1. Ge9Ga [P4/mmm]: ML-r2SCAN DOS at E_F 0.145 per eV per atom